# Approximate values from a learned model for materials that may not exist (not simulated directly)

amorphous GeTeS (atomic ratio Ge:Te:S = 70:27:3) was studied in ML-r²SCAN with HSE06's shift (remark: a learned potential made the glass; this method failed a lab check), where its estimated optical gap E$_{opt}$ from Tauc extrapolation equals 0.3 eV.

trigonal In$_{5}$La$_{3}$SiSe$_{14}$ (P3) was studied in ML-HSE06, where its electronic contribution to the dielectric constant equals 7.2.

Within ML-r²SCAN+rVV10, amorphous As42Zn37Bi14Si7 oxide (remark: a learned potential made the glass) is found to have an energy of formation of -1.7 eV/atom.

Within ML-r²SCAN+rVV10 with HSE06 band edges, NaCl(100) on top of TbVO$_{4}$(100) (remark: 4f levels left out) is found to have a valence band offset of NaCl with respect to TbVO$_{4}$ of 0.4 eV.

Within ML-r2SCAN, amorphous Si$_{21.6}$Hf$_{6.9}$Sc$_{5.8}$O$_{65.7}$ (remark: a learned potential made the glass) is found to have a ΔE$_{f}$ of -3.1 eV/atom.

amorphous Al$_{26.5}$Mg$_{16.9}$O$_{56.6}$ was studied in ML-r²SCAN+rVV10 (remark: a learned potential made the glass), where its gravimetric density equals 3.0 g/cc.

Within ML-r²SCAN+rVV10 with HSE06 band edges, the Pt$_{2}$Si(112)/t-ZrO$_{2}$(101) interface (remark: this method failed a lab check) is found to have a Schottky barrier height for electrons of 2.0 eV.

Within ML-r2SCAN, tetragonal GaPd$_{5}$Bi$_{4}$ (P4/mmm) is found to have a bulk modulus K of 98 GPa.

the orthorhombic Al$_{6}$Mg$_{3}$Yb$_{2}$Si$_{5}$N$_{16}$ (100) surface (Pmn2$_{1}$) was studied in ML-r2SCAN, where its E$_{vac}$ − E$_{VBM}$ equals 3.0 eV.

Within ML-r2SCAN, Y3V5In5Ga2Si (Pmma) is found to have a bare plasma frequency ω$_{pl}$ of 1.7 eV.

P-3m1 BaMg2P2(0001) on Pnma Sr2Sn(001) was studied in ML-r²SCAN+rVV10 (remark: this method failed a lab check), where its work of separation equals 0.9 J/m2.

amorphous Ta$_{0.7}$Sc$_{0.3}$O$_{2.2}$/1L-MoSe$_{2}$ was studied in ML-r²SCAN with hybrid band edges (remark: a learned potential made the glass; this method failed a lab check), where its electron barrier height equals 1.1 eV.

the Y$_{2}$C$_{3}$(110)/monoclinic ZrO$_{2}$(111) interface was studied in ML-r²SCAN+rVV10 with HSE06 band edges (remark: this method failed a lab check), where its Schottky barrier height for electrons equals 0.7 eV.

Ag$_{3}$Sn on AlGaN$_{2}$(000-1) was studied in ML-r2SCAN, where its interface energy E$_{int}$ equals 1.8 J/m2.

rhombohedral Bi$_{3}$Na$_{3}$Te$_{2}$S$_{4}$ (R-3m) was studied in ML-r2SCAN, where its static relative permittivity equals 50.

Within ML-r²SCAN with HSE06 band edges, a Si-site vacancy ($\mathrm{V_{Si}}$) in orthorhombic AuPdAgSiSe$_{4}$ (Iba2) (growth conditions giving the lowest defect formation energy) (remark: further charges may be stable) is found to have a formation energy (E$_{F}$ = E$_{g}$/2) of 2.0 eV.

Within ML-r²SCAN with HSE06 band edges, Al on Mg's site in Ba2MgSi2O7 (C2/c) (remark: further charges may be stable) is found to have a charge-state transition level (0/+) referenced to the VBM of 5.8 eV.

Substitutional Si on the P site ($\mathrm{Si_{P}}$) in high-pressure orthorhombic iron tetraphosphide was studied in ML-HSE06 (remark: further charges may be stable), where its charge-state transition level (0/+) referenced to the VBM equals 0.4 eV.

a V(110)/LiYF$_{4}$(101) (scheelite type) stack was studied in ML-r²SCAN+rVV10 with HSE06 band edges, where its Schottky barrier height for electrons equals 3.4 eV.

Within ML-r2SCAN, the tetragonal InTi$_{2}$ZrN (111) surface (P4/mmm) is found to have a specific surface energy of 1.8 J/m2.

the PbSe$_{2}$ bilayer was studied in ML-r²SCAN+rVV10 (remark: this method failed a lab check), where its work of separation equals 0.34 J/m2.

tetragonal CoNi$_{2}$SbO$_{6}$ (I-42m) was studied in ML-r²SCAN+U, where its shear modulus G equals 72 GPa.

Within ML-r2SCAN, tetragonal Cu$_{6}$GaNb$_{4}$Ge$_{4}$ (P4/mmm) is found to have a bulk modulus K of 167 GPa.

Within ML-r²SCAN+rVV10, amorphous Li$_{51.3}$Hf$_{7.7}$O$_{41}$ (remark: a learned potential made the glass) is found to have an elastic modulus (E) of 84 GPa.